According to ML-r2SCAN, In₄La₂Al (Cmmm, No. 65) has an elastic modulus c33 of 92 GPa.